Learned estimates of DFT results for possibly hypothetical materials:

Cu on Mn's site in CuMn3InS5 (P1) was studied in ML-r²SCAN with HSE06 band edges (remark: further charges may be stable), where its acceptor ionization energy (0/-1) equals 0.76 eV.